Machine-learning estimates, not calculations

compound  theory  remark  result
NbN (001) (rock salt structure) with a TiN (001) overlayer  ML-r2SCAN+rVV10  this method has passed no lab check, and failed one on pairs that react  ideal work of separation (W_sep) 1.18 J/m²
I4/mcm Ta2B(101) on Cmcm CaSO4(001)  ML-r2SCAN+rVV10  this method failed a lab check: work of separation  separation work 0.79 J/m²
NiSi (001) on an Ag3PS4 (010) substrate  ML-r2SCAN+rVV10  this method failed a lab check: work of separation  separation work 1.28 J/m²
HfN (100) on a K2PtCl6 (100) substrate  ML-r2SCAN+rVV10  this method failed a lab check: work of separation  separation work 1.09 J/m²
Pbcn FeAl3Si2(001) on Cmcm NiB(010)  ML-r2SCAN+rVV10  -  separation work 3.26 J/m²
Lu2O3 (110) on a Ba2BiSbO6 (11-20) substrate  ML-r2SCAN+rVV10  -  separation work 1.16 J/m²
Ba2CaWO6 (112) on a Co3O4 (110) substrate  ML-r2SCAN+rVV10  -  separation work 2.1 J/m²
Ti6O (0001) on a TaC (100) substrate  ML-r2SCAN+rVV10  -  separation work 3.87 J/m²
Hf2S (0001) on an AlPO4 (0001) substrate  ML-r2SCAN+rVV10  this method failed a lab check: work of separation  separation work 2.24 J/m²
PrHg (100) on a BaAu2P4 (001) substrate  ML-r2SCAN+rVV10  this method failed a lab check: work of separation  separation work 2.45 J/m²
Gd2BiO2 (101) on a PbCl2 (101) substrate  ML-r2SCAN+rVV10  this method failed a lab check: work of separation  separation work 1.04 J/m²
Ta-terminated Ta2AlC (0001) (211 MAX structure) with a Tl (0001) overlayer  ML-r2SCAN+rVV10  this method has passed no lab check, and failed one on pairs that react  ideal work of separation (W_sep) 2.17 J/m²
LaMg (100) on a rhombohedral BaTiO3 (11-20) substrate  ML-r2SCAN+rVV10  this method failed a lab check: work of separation  separation work 1.84 J/m²
P6/mmm ScB2(11-20) on Cmcm BaZnOS(010)  ML-r2SCAN+rVV10  this method failed a lab check: work of separation  separation work 0.87 J/m²
HfW2 (100) on a ZnO (11-20) substrate  ML-r2SCAN+rVV10  this method failed a lab check: work of separation  separation work 3.35 J/m²
Pm-3n Mo3Si(110) on Pbam Pb3O4(100)  ML-r2SCAN+rVV10  this method failed a lab check: work of separation  separation work 3.21 J/m²
P63/mmc Sr(10-10) on P42/nmc ZrO2(101)  ML-r2SCAN+rVV10  this method failed a lab check: work of separation  separation work 0.86 J/m²
Im-3m Ta(111) on I4122 CdAs2(100)  ML-r2SCAN+rVV10  this method failed a lab check: work of separation  separation work 3.28 J/m²
ZnO2H2 (101) on a ScTaO4 (010) substrate  ML-r2SCAN+rVV10  -  separation work 1.02 J/m²
La(001) on LaScO3(100) (orthorhombic perovskite structure)  ML-r2SCAN+rVV10  this method failed a lab check: a work of adhesion's change between two substrates  ideal work of separation (W_sep) 1.37 J/m²
WSi2 (110) on a Co2MnSi (111) substrate  ML-r2SCAN+rVV10  -  separation work 4.25 J/m²
Si3N4 (10−10) (β-silicon nitride structure) with a Ta (110) overlayer  ML-r2SCAN+rVV10  this method failed its lab check  ideal work of separation (W_sep) 3.43 J/m²
AcH2 (111) on a La4Ti3O12 (0001) substrate  ML-r2SCAN+rVV10  this method failed a lab check: work of separation  separation work 0.79 J/m²
Pm-3m ScPd3(100) on Fm-3m LiF(100)  ML-r2SCAN+rVV10  this method failed a lab check: work of separation  separation work 0.9 J/m²